Formula & Space group & Functional & ħω_p [eV] \\
\hline
Sr2CaGaAg8Ir & P-6m2 & ML-r²SCAN & 3.97 \\
Y₃LaSiGe₃ & P4/mmm, No. 123 & ML-r²SCAN & 3.08 \\
Y₂GePt₂ & Immm, No. 71 & ML-r²SCAN & 3.86 \\
Co₅Pr₂B₂ & P6₃/mmc, No. 194 & ML-r²SCAN & 1.87 \\
ordered Fe₃Ga₀.₅Al₀.₅ & P4/mmm, No. 123 & ML-r²SCAN & 5.05 \\
Ce2Zr3Mn3Ge4 & P-62m & ML-r²SCAN & 1.58 \\
Cu₂Pd₄MnTe & R-3m, No. 166 & ML-r²SCAN & 4.01 \\
TiCMo₁₄ & Cmmm, No. 65 & ML-r²SCAN & 6.21 \\
Pd₄FeCr & P4/mmm, No. 123 & ML-r²SCAN & 4.48 \\
YLaP₂ & C2/m, No. 12 & ML-r²SCAN & 0.92 \\
Er₃BaSe₄ & Cmmm, No. 65 & ML-r²SCAN+rVV10 & 4.71 \\
Pd₄Mg₃Lu & Im-3m, No. 229 & ML-r²SCAN & 6.28 \\